These calculated values have been blurred a little, so none is exact

At the approximate HSE06 level, the Ba_Hf-W_Hf pair in baddeleyite-type HfO2 (remark: the host may rearrange around Ba_Hf–W_Hf(+3); the host may rearrange around Ba_Hf(+1); a lower state of Ba_Hf(+1) may be missing) shows a binding energy (positive if they attract) (Fermi level at the host's own trapped hole's level) of -0.6 eV.